Estimated by a model fitted to DFT

| compound | symmetry | system | functional | result |
|---|---|---|---|---|
| Si2N2O (disilicon dinitride oxide) | Cmc2_1 | K(i)-S(N) associate | ML-estimated DFT-HSE06 | association energy (neutral pair from neutral constituents, isolated defects minus complex) 2.83 eV |
| alpha-alumina | R-3c | O(i)-C(O) associate | estimated DFT-HSE06 | association energy ((C(O)–O(i))[6+] from C(O)[6+] + O(i)[0], isolated defects minus complex) 2.26 eV |
| zincblende gallium arsenide | F-43m | W(Ga)-Ca(Ga) associate | ML-DFT-HSE06 | association energy (p-type limit, EF = Ev, isolated defects minus complex) 0.81 eV |
| wurtzite gallium nitride | P6_3mc | In(Ga)-Hf(Ga) associate | ML-predicted DFT-HSE06 | association energy (neutral pair from neutral constituents, isolated defects minus complex) 0.02 eV |
| 4H-silicon carbide | - | pair made of Zn substituting for Si and vanadium substituting for C | ML-predicted DFT-HSE06 | association energy ((vanadium(C)–Zn(Si))[0] from vanadium(C)[1+] + Zn(Si)[1-], isolated defects minus complex) 2.31 eV |
| ZnTe | F-43m | C on Te's site next to interstitial Li | ML-predicted DFT-HSE06 | association energy ((C(Te)–Li(i))[1-] from C(Te)[2-] + Li(i)[1+], isolated defects minus complex) 0.9 eV |
| bixbyite indium oxide | Ia-3 | Ga(In)-As(O) associate | surrogate DFT-HSE06 | association energy (n-type limit, EF = Ec, isolated defects minus complex) 0.55 eV |
| InGaZnO4 (IGZO) | P2/m | Be(In)-Al(In) associate, ordered alloy structure | ML-DFT-HSE06 | association energy ((Al(In)–Be(In))[1-] from Al(In)[0] + Be(In)[1-], isolated defects minus complex) 0.01 eV |